Estimated by a model fitted to DFT

Pt (100) (Fm-3m)/CuAu (110) (P4/mmm) | ML-r2SCAN+rVV10 | work of separation: 3.68 J/m²
TiN (100) (Fm-3m)/YAg (110) (Pm-3m) | ML-r2SCAN+rVV10 | work of separation: 1.85 J/m²
Pm-3m LuPd(111) on P-3m1 Ni2In3(01-11) | ML-r2SCAN+rVV10 | work of separation: 2.42 J/m²
SrZn2As2 (10-11) (P-3m1)/AlAs (110) (F-43m) | ML-r2SCAN+rVV10 | work of separation: 0.52 J/m²
CaPtF6 (01-12) (R-3)/InN (10-10) (P63mc) | ML-r2SCAN+rVV10 | work of separation: 0.96 J/m²
Re (10-11) (P63/mmc)/ZnPdF6 (0001) (R-3) | ML-r2SCAN+rVV10 (remark: this method failed a lab check: work of separation) | work of separation: 4.11 J/m²
P4/mmm FeNi(100) on P21/m TaSe3(001) | ML-r2SCAN+rVV10 | work of separation: 2.12 J/m²
AlGaAs2 (100) (P-4m2) [zincblende (110)]/CaMg2Sb2 (0001) (P-3m1) | ML-r2SCAN+rVV10 | work of separation: 0.84 J/m²
Cd(0001) on ScB2(10−11) (aluminium diboride structure) | ML-r2SCAN+rVV10 (remark: this method has passed no lab check, and failed one on pairs that react) | work of separation: 1.56 J/m²
P6/mmm MgB2(10-11) on Fd-3m ZrMo2(111) | ML-r2SCAN+rVV10 | work of separation: 3.92 J/m²
ThO2 (111) (Fm-3m)/Bi2O2Te (101) (I4/mmm) | ML-r2SCAN+rVV10 | work of separation: 0.51 J/m²
TaP (001) (I41md)/Nb5Se4 (110) (I4/m) | ML-r2SCAN+rVV10 | work of separation: 3.07 J/m²
HfGe2 (010) (Cmcm)/ThN (111) (Fm-3m) | ML-r2SCAN+rVV10 | work of separation: 3.39 J/m²
CoSi2 (110)–Ru (0001) interface | ML-r2SCAN+rVV10 (remark: this method has passed no lab check, and failed one on pairs that react) | work of separation: 4.59 J/m²
TaSi2 (0001) (P6422)/RuGa2 (001) (Fddd) | ML-r2SCAN+rVV10 (remark: this method failed a lab check: work of separation) | work of separation: 4.44 J/m²
Rh (100) (Fm-3m)/Tc (0001) (P63/mmc) | ML-r2SCAN+rVV10 | work of separation: 5.36 J/m²
TiTc (110) (Pm-3m)/ZrSi2 (001) (Cmcm) | ML-r2SCAN+rVV10 | work of separation: 4 J/m²
Te2O5 (100) (P21)/Zr2N2S (0001) (P63/mmc) | ML-r2SCAN+rVV10 | work of separation: 1.27 J/m²
Pbcn V2C(111) on F-43m InAs(110) | ML-r2SCAN+rVV10 (remark: this method failed a lab check: work of separation) | work of separation: 2.51 J/m²
Fm-3m Cu(100) on Pm-3n Cr3Si(110) | ML-r2SCAN+rVV10 | work of separation: 4.1 J/m²
AlGaN2 (100) (Pmc21) [wurtzite (11-20)]/HfO2 (010) (Pbca) | ML-r2SCAN+rVV10 | work of separation: 4.82 J/m²
P63/mmc Tl(10-11) on P63/mmc BN(0001) | ML-r2SCAN+rVV10 (remark: this method failed a lab check: work of separation) | work of separation: 0.39 J/m²
MgO (100) (Fm-3m)/NdPdBi (100) (F-43m) | ML-r2SCAN+rVV10 | work of separation: 0.64 J/m²
Cu2ZnGeS4 (110) (I-42m)/Y2Ti2O7 (100) (Fd-3m) | ML-r2SCAN+rVV10 | work of separation: 0.71 J/m²